Properties predicted by machine learning for materials that may not exist (not first-principles results)

We ran ML-r2SCAN meta-GGA on TiAl5 (space group P4/nmm) and found that its states at Fermi level is 0.456 per eV per atom. We ran ML-r2SCAN with HSE06 band edges on Nd on Zn's site in ZnGeB7As2P7 (space group I212121) (in the growth that favours it most) (remark: further charges may be stable) and found that its formation energy with Fermi level at valence band top (charge -1) is 6.12 eV. When WCuRh2 (space group I4/mmm) is calculated with ML-r2SCAN meta-GGA, the sunlight absorbed by an opaque piece is 39.3 %. When Ca2MgPd2 (space group C2/m) is calculated with ML-r2SCAN meta-GGA, the absorption of a small sphere in water (700 to 1350 nm) is 5.69 μm²/μm³.